Machine-learning estimates, not calculations

When cubic ZnSe(111)A on a TiSi2-type RuAl2(001) substrate is calculated with ML-predicted r2SCAN+rVV10, the work of separation per unit area is 1.14 J m⁻².
When hexagonal Co(0001) on a cubic GeTe(111) substrate is calculated with ML-predicted r2SCAN+rVV10 (remark: this method failed a lab check: work of separation), the work of separation per unit area is 1.43 J m⁻².
We ran ML-predicted r2SCAN+rVV10 on tetragonal Ta2B(101) on a cubic LaTe(100) substrate and found that its work of separation per unit area is 2.07 J m⁻².
When hexagonal InN(10-10) on an orthorhombic PdSe2(001) substrate is calculated with ML-predicted r2SCAN+rVV10, the work of separation per unit area is 0.78 J m⁻².
We ran ML-predicted r2SCAN+rVV10 on cubic Co2MnSi(110) on a tetragonal BaHI(001) substrate (remark: this method failed a lab check: work of separation) and found that its work of separation per unit area is 0.42 J m⁻².
We ran ML-predicted r2SCAN+rVV10 on cubic CsPbCl3(100) on a rhombohedral NaInSe2(10-14) substrate and found that its work of separation per unit area is 0.46 J m⁻².
When tetragonal Ta2Ni(110) on a rhombohedral Ga2O3(0001) substrate is calculated with ML-predicted r2SCAN+rVV10 (remark: this method failed a lab check: work of separation), the work of separation per unit area is 4.05 J m⁻².
We ran ML-predicted r2SCAN+rVV10 on Ir(001) on AlF3(11−20) (rhombohedral trifluoride structure) (remark: this method failed a lab check: a work of adhesion's change between two substrates) and found that its interface separation energy is 0.32 J m⁻².